Properties predicted by machine learning for known or invented materials.

When RuSn2 (space group I4/mcm) is calculated with ML-r2SCAN meta-GGA, the Debye temperature of the mean phonon frequency is 240 K.

We ran ML-r2SCAN meta-GGA on Cu2MgPS4 (space group I-42m, No. 121) and found that its Debye temperature of the mean phonon frequency is 449 K.

We ran ML-r2SCAN meta-GGA on CaCdP2O7 (space group P-1, No. 2) and found that its Debye temperature of the mean phonon frequency is 898 K.

When LiInGe (space group F-43m, No. 216) is calculated with ML-r2SCAN meta-GGA, the Debye temperature of the mean phonon frequency is 352 K.